Surrogate-model predictions

ML-predicted HSE06 gives the (Ge_{C}–V_{C}) defect complex in cubic diamond (C) (remark: shallow levels aren't counted) a (+/0) thermodynamic transition level above the valence band edge of 0.3 eV.
ML-predicted HSE06 gives the (Mg_{W}–O_{Se}) defect complex in 2H-Se2W (remark: shallow levels aren't counted) a (-/2-) thermodynamic transition level above the valence band edge of 0.68 eV.
ML-predicted r²SCAN gives diffusion of interstitial Mo in fluorite-type CaF2 (2+ charge state) a migration barrier of 2.01 eV.
ML-predicted HSE06 predicts that the (Ga_{Al}–Sc_{Al}) defect complex in corundum (Al2O3) (remark: shallow levels aren't counted) has a (0/2-) thermodynamic transition level above the valence band edge of 7.22 eV.
ML-HSE06 predicts that the (In_{Al}–V_{La}) defect complex in rhombohedral perovskite AlLaO3 (remark: shallow levels aren't counted) has a (2+/+) thermodynamic transition level above the valence band edge of 0.21 eV.
ML-predicted HSE06 gives Be on Ga's site next to interstitial Na in zinc-blende GaAs in F-43m an E_b ((Be_{Ga}–Na_{i})^{0} from Be_{Ga}^{-} + Na_{i}^{+}, > 0 is attractive) of 0.34 eV.
ML-predicted HSE06 predicts that the (F_{O}–Fe_{i}) defect complex in monoclinic HfO2 in P21/c has an E_b ((F_{O}–Fe_{i})^{-} from F_{O}^{+} + Fe_{i}^{2-}, > 0 is attractive) of 1.05 eV.
ML-predicted HSE06 predicts that S on O's site next to Sc on Si's site in α-quartz SiO2 in P3221 (remark: shallow levels aren't counted) has a (0/-) thermodynamic transition level above the valence band edge of 3.24 eV.
ML-HSE06 predicts that the (As_{N}–Sr_{Si}) defect complex in β-N4Si3 in P63/m has an E_b ((As_{N}–Sr_{Si})^{-} from As_{N}^{0} + Sr_{Si}^{-}, > 0 is attractive) of 1.33 eV.
ML-estimated HSE06 predicts that the (Se_{O}–Y_{Hf}) defect complex in ordered Hf0.5Zr0.5O2 in Pc (long-range-ordered alloy) (remark: shallow levels aren't counted) has a (7+/5+) thermodynamic transition level above the valence band edge of 0.62 eV.
ML-r²SCAN gives diffusion of interstitial He in zinc-blende TeZn (neutral charge state) a migration barrier of 0.64 eV.
ML-predicted HSE06 gives Zn-vacancy-assisted migration of Zn-site W in zinc-blende SZn (2- charge state) a migration barrier of 1.75 eV.
ML-estimated HSE06 predicts that the (Fe_{Al}–O_{N}) defect complex in w-AlN (remark: shallow levels aren't counted) has a (0/2-) thermodynamic transition level above the valence band edge of 5.42 eV.
ML-HSE06 predicts that the (Cl_{O}–Si_{O}) defect complex in β-Ga2O3 has an E_b (Fermi level at the host's own trapped hole's level, > 0 is attractive) of -1.3 eV.
ML-estimated r²SCAN gives diffusion of interstitial Au in tetragonal O2Zr (1+ charge state) a migration barrier of 1.51 eV.
surrogate HSE06 gives the (Hf_{B}–O_{N}) defect complex in h-BN an E_b ((Hf_{B}–O_{N})^{0} from Hf_{B}^{-} + O_{N}^{+}, > 0 is attractive) of 3.24 eV.
ML-predicted HSE06 predicts that the (P_{Si}–Ni_{i}) defect complex in diamond cubic Si has an E_b (neutral pair from neutral constituents, > 0 is attractive) of -0.07 eV.
estimated HSE06 predicts that the (Cl_{S}–Cl_{i}) defect complex in molybdenite (MoS2) in P63/mmc (remark: shallow levels aren't counted) has a (+/0) thermodynamic transition level above the valence band edge of 0.52 eV.
estimated HSE06 predicts that the (P_{Ge}–Cu_{i}) defect complex in Ge-I has an E_b (Fermi energy at the conduction band edge, > 0 is attractive) of 0.12 eV.
ML-estimated HSE06 predicts that the (W_{B}–Zr_{B}) defect complex in cubic AsB in F-43m has an E_b (neutral pair from neutral constituents, > 0 is attractive) of 0.37 eV.
surrogate HSE06 predicts that B on Sn's site next to Li on Sn's site in rutile SnO2 in P42/mnm (remark: shallow levels aren't counted) has a (+/0) thermodynamic transition level above the valence band edge of 0.63 eV.
ML-HSE06 gives Sb on Si's site next to Zr on C's site in 4H-SiC in P63mc an E_b ((Sb_{Si}–Zr_{C})^{2+} from Sb_{Si}^{+} + Zr_{C}^{+}, > 0 is attractive) of -0.06 eV.
ML-estimated HSE06 predicts that the (Sc_{Sn}–Y_{Sn}) defect complex in tetragonal OSn has an E_b (Fermi energy at mid-gap, > 0 is attractive) of 0.32 eV.
ML-HSE06 gives the (Cd_{In}–Lu_{In}) defect complex in bixbyite In2O3 in Ia-3 an E_b (neutral pair from neutral constituents, > 0 is attractive) of 0.12 eV.